Learned estimates of DFT results for known or invented materials (not calculations)

Task: estimate the ML-HSE06 + spin-orbit coupling result for MgS0.125Se0.0625Te0.8125/Hg0.1875Mg0.8125Te on CdTe(001) (remark: this method failed a lab check).
Answer: valence band offset Ev(first layer) − Ev(second layer) -0.21 eV

Task: estimate the ML-HSE06 + spin-orbit coupling result for InAs0.75Sb0.25/In0.1875Al0.75Ga0.0625As0.9375Sb0.0625 on In0.84Al0.16As(001) (remark: this method failed a lab check).
Answer: valence band offset Ev(first layer) − Ev(second layer) 0.47 eV

Task: estimate the ML-HSE06 + spin-orbit coupling result for the InAsP (P content 18.75%)/Al0.0625Ga0.9375As0.0625Sb0.9375 interface grown on InP(001) (remark: this method failed a lab check).
Answer: valence band offset Ev(first layer) − Ev(second layer) -0.72 eV

Task: estimate the ML-HSE06 + spin-orbit coupling result for the GaSb/AlAsSb (Sb content 31.25%) interface grown on In0.875Al0.125As(001) (remark: this method failed a lab check).
Answer: valence band offset Ev(first layer) − Ev(second layer) 0.75 eV